ML estimates for possibly hypothetical materials (not simulated directly)

[ML-r²SCAN with HSE06 band edges] interface between PtPb4 and GaN(10-10) (remark: this method failed a lab check): electron injection barrier = 1.3 eV
[ML-r²SCAN+U+rVV10] NH4CoSbO4·H2O (Pmn2_1): hole effective mass = 9 m₀
[ML-r²SCAN+rVV10] non-crystalline Ge-Ba-La-Pb-O (cation ratio Ge:Ba:La:Pb = 79:9:7:5) (remark: a learned potential made the glass): E-modulus = 54 GPa
[an ML model of a learned potential] non-crystalline Si25.3Al7.6Sr7.2O41.3N18.6: density = 3.1 g/cm^3
[ML-r2SCAN] V2FeCo2Sn (P3m1): estimated energy band gap = 0.0 eV
[ML-r2SCAN] NdMnSbO6 (P312) (remark: 4f levels left out): estimated energy band gap = 2.9 eV
[ML-r2SCAN] Ba12ZnNi7Rh3 (P-3m1): bulk modulus B0 = 18 GPa
[ML-r2SCAN] ordered SrMg1.5Zn0.5P2 (C2/m): average electron effective mass = 0.4 m₀
[ML-r2SCAN] HgP6ON10 (C2/m): estimated energy band gap = 2.9 eV
[ML-r²SCAN+rVV10] cubic YH2(110)/spinel MgIn2S4(100) (remark: this method failed a lab check): ideal work of separation (W_sep) = 1.8 J m-2
[ML-r2SCAN] NdInVN3 (P4/mmm), neutral N vacancy, N-rich: formation energy E_f = 0.9 eV
[ML-r2SCAN] LaN2Hg3 (P6/mmm): bulk modulus B0 = 70 GPa
[ML-r²SCAN with HSE06 band edges] interface between YIn and GaAs(110) (remark: this method failed a lab check): electron injection barrier = 0.5 eV
[ML-PBEsol] Y3Sc3VN8 (Fm-3m): bulk modulus B0 = 189 GPa
[ML-r²SCAN+U] CoZrO3 (R-3): estimated energy band gap = 3.4 eV
[ML-r²SCAN with HSE06 band edges] TiGe2N4 (P2_1/m), native nitrogen interstitial, in the growth that favours it most (remark: further charges may be stable): formation energy with the Fermi level at midgap = 3.6 eV